Output of a DFT surrogate:

formula	space group	theory	electron band mass [m_0]
Li₃PaCa₂Se₆	C2/m	ML-r2SCAN meta-GGA	20.5
CaPoF₆	P1̄	ML-r2SCAN meta-GGA	1.76
C₇H₅Br₂O₂Tc	C2/m	ML-r2SCAN+rVV10	5.6
SeBrCl₂	R3m	ML-r2SCAN+rVV10	1.31